Output of a DFT surrogate:

Y3Si5 on AlN(0001)
functional: ML-r2SCAN
interface energy: 1.4 J/m²

film of TiN on In2AsP(001)
functional: ML-r2SCAN
interface energy: 1.6 J/m²

film of Hf2Cu on AlAs(001)
functional: ML-r2SCAN
interface energy: 0.4 J/m²

film of WSi2 on diamond(110)
functional: ML-r2SCAN
interface energy: 4.5 J/m²

film of Zr2Ni on diamond(111)
functional: ML-r2SCAN
interface energy: 2.4 J/m²

film of ScPd3 on SiGe(001)
functional: ML-r2SCAN
interface energy: 0.1 J/m²

film of ReSi on AlSb(110)
functional: ML-r2SCAN
interface energy: 1.4 J/m²

film of LaZn5 on ZnO(000-1)
functional: ML-r2SCAN
interface energy: -1.0 J/m²

film of CoGa on ZnO(10-10)
functional: ML-r2SCAN
interface energy: 1.1 J/m²

RhSi on c-BN(001)
functional: ML-r2SCAN
interface energy: 4.2 J/m²

film of Sn on 4H-SiC(0001)
functional: ML-r2SCAN
interface energy: 1.6 J/m²

film of Zr on Ge(110)
functional: ML-r2SCAN
interface energy: -2.0 J/m²

film of RhSi on 6H-SiC(0001)
functional: ML-r2SCAN
interface energy: 1.7 J/m²

film of CaMg2 on H-terminated diamond(110)
functional: ML-r2SCAN
interface energy: -0.1 J/m²

film of Mg2Cu on SiGe(110)
functional: ML-r2SCAN
interface energy: 0.6 J/m²

film of AuAl2 on 4H-SiC(0001)
functional: ML-r2SCAN
interface energy: 2.0 J/m²

film of TiB2 on ZnS(110)
functional: ML-r2SCAN
interface energy: 1.7 J/m²

CuAl2 on AlN(10-10)
functional: ML-r2SCAN
interface energy: 1.7 J/m²

film of ScZn12 on AlGaAs2(110)
functional: ML-r2SCAN
interface energy: 0.7 J/m²

film of LaSn3 on ZnS(001)
functional: ML-r2SCAN
interface energy: -0.5 J/m²

film of PtSb on 6H-SiC(000-1)
functional: ML-r2SCAN
interface energy: 0.9 J/m²

film of Ni2Si on AlGaN2(000-1)
functional: ML-r2SCAN
interface energy: 2.2 J/m²

film of Hf2Pd on InAlP2(001)
functional: ML-r2SCAN
interface energy: -0.1 J/m²

film of PdGe on diamond(110)
functional: ML-r2SCAN
interface energy: 4.3 J/m²